According to ML-r2SCAN+U, Li2Hf4Mg3Br24 (P222_1) has a highest phonon frequency ω_max of 311 cm^-1.

According to ML-r2SCAN+rVV10, HgMgTeS (I212121) has a highest phonon frequency ω_max of 344 cm^-1.

At the ML-r2SCAN+rVV10 level, PrSbSe3 (P2_1/m) shows a highest phonon frequency ω_max of 211 cm^-1.

At the ML-r2SCAN meta-GGA level, RuSi5 (Cmmm) shows a highest phonon frequency ω_max of 496 cm^-1.

At the ML-r2SCAN meta-GGA level, BaLa2ZnSe5 (I4/mcm) shows a highest phonon frequency ω_max of 259 cm^-1.

According to ML-r2SCAN+U, ScIn3Ga2Cu6O18 (R3) has a highest phonon frequency ω_max of 685 cm^-1.

At the ML-r2SCAN meta-GGA level, Mn3Ga7PAuN6 (R3m) shows a highest phonon frequency ω_max of 679 cm^-1.

According to ML-r2SCAN meta-GGA, SnBi4O7 (Pmn2_1) has a highest phonon frequency ω_max of 650 cm^-1.